AgMg(110) in contact with Ti-terminated CaTiO3(010) (orthorhombic perovskite structure) by ML-r²SCAN+rVV10 with HSE06 band edges -> n-type Schottky barrier 0.2 eV
Ni(001) in contact with LaAlO3(10−14) (rhombohedral perovskite structure) by ML-r²SCAN+rVV10 with HSE06 band edges -> n-type Schottky barrier 1.6 eV